Approximate values from a learned model for possibly hypothetical materials (not calculations):

We ran ML-r²SCAN on Zr4InPN2 (space group P-6m2) and found that its interband part of Im ε(ω) at a photon energy of 0.5 eV is 48.
When Gd2ZnBN (space group No. 11) is calculated with ML-r²SCAN+rVV10, the interband part of Im ε(ω) at a photon energy of 0.5 eV is 33.4.
We ran ML-r²SCAN on Al3Tc4Zn (space group No. 12) and found that its interband part of Im ε(ω) at a photon energy of 0.5 eV is 53.
When ZrZn2Co2Ir6Pd4 (space group No. 12) is calculated with ML-r²SCAN, the interband part of Im ε(ω) at a photon energy of 0.5 eV is 110.
When Sr4Cu9Al13 (space group No. 187) is calculated with ML-r²SCAN, the interband part of Im ε(ω) at a photon energy of 0.5 eV is 105.
When FeAuAg2 (space group No. 164) is calculated with ML-r²SCAN, the interband part of Im ε(ω) at a photon energy of 0.5 eV is 83.
We ran ML-r²SCAN on V4Pd2CN (space group No. 164) and found that its interband part of Im ε(ω) at a photon energy of 0.5 eV is 77.
When NdScNi (space group Pnma) is calculated with ML-r²SCAN, the interband part of Im ε(ω) at a photon energy of 0.5 eV is 62.
We ran ML-r²SCAN on Sr4Ca4ScTi3Au4 (space group I4/mmm) and found that its interband part of Im ε(ω) at a photon energy of 0.5 eV is 51.
When CaZn9Pd3 (space group No. 12) is calculated with ML-r²SCAN, the interband part of Im ε(ω) at a photon energy of 0.5 eV is 135.
When Sc2Mg3Co (space group No. 123) is calculated with ML-r²SCAN, the interband part of Im ε(ω) at a photon energy of 0.5 eV is 62.
We ran ML-r²SCAN on SrPd2Cu4 (space group No. 156) and found that its interband part of Im ε(ω) at a photon energy of 0.5 eV is 70.
When HfPd5Au6 (space group No. 65) is calculated with ML-r²SCAN, the interband part of Im ε(ω) at a photon energy of 0.5 eV is 69.
We ran ML-r²SCAN on Mg3P4Ge2 (space group No. 189) and found that its interband part of Im ε(ω) at a photon energy of 0.5 eV is 0.94.
When Sc2Zr2Zn (space group I4/mmm) is calculated with ML-r²SCAN, the interband part of Im ε(ω) at a photon energy of 0.5 eV is 75.
We ran ML-r²SCAN on Y4MgAl2Ag22Sn18 (space group No. 191) and found that its interband part of Im ε(ω) at a photon energy of 0.5 eV is 107.